A fitted model's guesses for materials that may not exist (not simulated directly)

formula, space group, system, functional, remark, formation energy ΔEf with the Fermi level at the center of the bandgap [eV]
ordered Ge0.3125Si0.6875, P1, "aluminum substitutional on germanium, optimal growth conditions for forming the defect", ML-r2SCAN with HSE06 band edges, further charges may be stable, 0.4